Task: estimate the ML-r2SCAN result for a neutral C vacancy in ScC2 (I4/mmm) (C-rich).
Answer: formation energy 0.28 eV

Q: What does an ML model of a learned potential give for glassy Si–Sc–O (23.3 at.% Si, 12 at.% Sc and 64.7 at.% O)?
A: The density is 2.63 g/cm³.

Q: What does ML-r2SCAN give for the (001) monoclinic barium lanthanum rhodium oxide BaLaRhO4 surface (P21/m, no. 11) (from the bulk band edges)?
A: The ionization energy is 2.08 eV.

Q: What does ML-HSE06 give for monoclinic cesium scandium hafnium sulfide CsSc13Hf6S32 (P2/m, no. 10)?
A: The predicted band gap is 2.34 eV.

Q: What does ML-r²SCAN+rVV10 give for P63/mmc Hf(10-10) on F-43m GaSb(100) (remark: this method failed a lab check)?
A: The work of separation is 2.86 J/m².

Task: estimate the ML-r2SCAN result for triclinic scandium hafnium oxide Sc4Hf3O12 (P1, no. 1).
Answer: static dielectric constant 23.9

Q: What does ML-r²SCAN+rVV10 give for the Ni(111)/1L-TiS3 contact?
A: The unrelaxed work of separation is 2.31 J/m².

Task: estimate the ML-RPBE result for the (111) monoclinic barium platinum phosphide Ba6PtP surface (C2/m, no. 12).
Answer: adsorption energy of OH by RPBE -1.95 eV

Q: What does ML-r2SCAN give for orthorhombic Gd-Sn compound Gd3Sn7 (Cmmm, no. 65)?
A: The shear modulus is 32.5 GPa.

Task: estimate the ML-r2SCAN result for Li3Rh4As (R-3m).
Answer: phonon-limited resistivity at 300 K 12.7 μΩ cm

Task: estimate the ML-r²SCAN+rVV10 result for glassy Zr–Ti–Ge–O (22 at.% Zr, 6 at.% Ti, 5.3 at.% Ge and 66.7 at.% O) (remark: a learned potential made the glass).
Answer: formation energy -3.30 eV/atom

Task: estimate the ML-r2SCAN result for monoclinic C7H13Cl2N3O2 (P21, no. 4).
Answer: electronic permittivity by r2SCAN 2.63